Machine-learning estimates, not calculations

| crystal | space group | system | method | remark | result |
|---|---|---|---|---|---|
| monoclinic ZrO2 | - | W occupying one Zr site next to the Cl_i defect | ML-HSE06 | shallow levels aren't counted | transition level above valence band (-2/-3) 5.16 eV |
| rutile (TiO2) | - | Be substituting for Ti directly beside the Ni_Ti substitutional defect | ML-HSE06 | - | binding energy of the complex formed via Be_Ti(-2) + Ni_Ti(0) → Be_Ti–Ni_Ti(-2) 0.21 eV |
| crystalline InGaZnO4, with Ga and Zn ordered in rows | - | K at a Zn site paired with a S_O substitution | ML-predicted HSE06 | shallow levels aren't counted | +1/-1 ionization level above the VBM 1.69 eV |
| α-Al2O3 | R-3c | Mn substituting for Al paired with a H_i interstitial | ML-HSE06 | - | energy lowering upon pairing, Mn_Al(0) + H_i(+1) → Mn_Al–H_i(+1) 0.36 eV |
| monoclinic Ga2O3 | - | substitutional P on the Ga sublattice paired with S in place of one O atom | estimated HSE06 | - | binding energy of the 0 complex 0.33 eV |
| α-SnO | P4/nmm | 1NN complex of a vacant O site with Si at a site normally held by O | ML-HSE06 | - | binding energy at E_F = the conduction band's bottom 0.73 eV |
| ZnTe | F-43m | Sn_Zn-V_Zn pair in charge state -2, zinc-blende | ML-HSE06 | - | activation energy for migration 1.57 eV |
| zinc-blende ZnS | F-43m | nearest-neighbor pair of interstitial Zn and substitutional I on the S sublattice | surrogate HSE06 | - | fixed-charge binding energy (q = +1) 0.3 eV |
| hafnon, HfSiO4 | - | interstitially diffusing S, q = 0 | surrogate HSE06 | - | kinetic barrier to long-range diffusion 0.59 eV |
| SiC | - | Ti on the C site paired with a C vacancy in charge state +1, 4H | estimated r2SCAN | - | rate-limiting migration barrier 5.11 eV |
| CdTe | F-43m | interstitial Co diffusion, zinc-blende, charge +1 | estimated HSE06 | - | migration barrier 0.51 eV |
| hexagonal La2O3 | P-3m1 | Y-on-La substitution directly beside the C interstitial | ML-predicted HSE06 | - | neutral binding energy 0.38 eV |
| wurtzite GaN | - | carbon at a nitrogen site paired with zirconium in place of one gallium atom | estimated HSE06 | shallow levels aren't counted | transition level for +1/0 relative to the VBM 0.34 eV |
| α-quartz GeO2 | P3121 | Cl atom at an interstitial site beside a La_Ge substitution | estimated HSE06 | - | binding energy (positive if they attract) (La_Ge(-1) + Cl_i(+1) → La_Ge–Cl_i(0)) 1.71 eV |
| ceria (CeO2) | Fm-3m | K atom at an interstitial site beside Ga in place of one Ce atom | ML-HSE06 | - | binding energy (positive if they attract) (Ga_Ce(-1) + K_i(+1) → Ga_Ce–K_i(0)) 0.78 eV |
| cubic GaAs | - | Be on Ga's site next to Zr on Ga's site | ML-HSE06 | - | energy lowering upon pairing, Be_Ga(-1) + Zr_Ga(+1) → Be_Ga–Zr_Ga(0) 0.31 eV |
| monoclinic HfO2 | - | nearest-neighbor pair of a strontium atom occupying a hafnium site and boron at a hafnium site | ML-HSE06 | - | equilibrium binding energy at the host's own trapped hole's level 0.52 eV |
| sinoite (Si2N2O) | - | substitutional P on the Si site paired with Ca at a site normally held by Si at nearest-neighbour distance | estimated HSE06 | shallow levels aren't counted | 0/-1 ionization level above the VBM 1.71 eV |
| cassiterite (SnO2) | - | C on O's site next to a vacancy of Sn | estimated HSE06 | - | energy gain upon C_O(+2) + v_Sn(-2) → C_O–v_Sn(0) 6.42 eV |
| C | Fd-3m | B on the C site next to a Cu interstitial | ML-predicted HSE06 | shallow levels aren't counted | transition level for 0/-1 relative to the VBM 4.76 eV |
| α-Ge | - | C replacing a Ge atom paired with Sb at a Ge site | estimated HSE06 | - | binding energy at E_F = the conduction band's bottom 0.13 eV |
| bixbyite In2O3 | - | V_O vacancy beside a W atom occupying an In site | surrogate HSE06 | - | binding energy (attraction positive) for W_In(+3) + v_O(+1) + 2 e⁻ → W_In–v_O(+2) 0.15 eV |
| α-quartz SiO2 | - | V_Si defect directly beside substitutional Se on the O site | ML-estimated HSE06 | - | stabilization energy of the pair in Se_O(0) + v_Si(-4) → Se_O–v_Si(-4) 1.77 eV |
| h-BN | P63/mmc | Ge on B's site next to Sn on B's site | ML-HSE06 | shallow levels aren't counted | energy of the 0/-2 transition above the valence band top 4.31 eV |
| zircon-type ZrSiO4 | - | In on Si's site next to a vacancy of Si | surrogate HSE06 | - | binding energy of the pair in charge state 0 1.2 eV |
| cuprite Cu2O | - | single Si atom replacing Cu as a nearest neighbour of one Fe atom in an interstitial position | estimated HSE06 | shallow levels aren't counted | transition level for +2/+1 relative to the VBM 0.17 eV |
| GaP | - | diffusing Zr interstitials carrying total charge +4, zinc-blende | surrogate r2SCAN | - | diffusion barrier 2.24 eV |
| AlN | P63mc | migration of interstitial Pt, wurtzite, charge +1 | ML-estimated r2SCAN | - | migration enthalpy 1.13 eV |
| silicon | - | Au(i)^-1 | surrogate r2SCAN | - | kinetic barrier to long-range diffusion 0.62 eV |
| YOF | R-3m | migration of interstitial chromium, rhombohedral, charge 0 | ML-HSE06 | - | migration enthalpy 1.81 eV |
| cubic Y2O3 | Ia-3 | Hf_Y-In_Y complex | estimated HSE06 | - | binding energy (positive if they attract) (Hf_Y(+1) + In_Y(0) → Hf_Y–In_Y(+1)) 0.11 eV |
| periclase (MgO) | - | Fe at an interstitial site with one F atom in place of a host O atom as its nearest neighbour | ML-estimated HSE06 | - | complex binding energy for total charge 0 0.56 eV |